Surrogate-model predictions for known or invented materials (not simulated directly).

formula & symmetry & theory & electron effective mass m* [m0] \\
\hline
Mo$_2$TaPO$_8$ & P$\bar{1}$ & ML-HSE06 with spin-orbit coupling where it matters, over all directions & 2.22 \\